| compound | symmetry | case | method | remark | formation energy with Fermi level in mid gap [eV] |
|---|---|---|---|---|---|
| Ag2VO2(AsO4) | P-1, no. 2 | Rh(V), at the chemical potential limit most favorable to the defect | ML-r2SCAN with HSE06 band edges | further charges may be stable | 2.04 |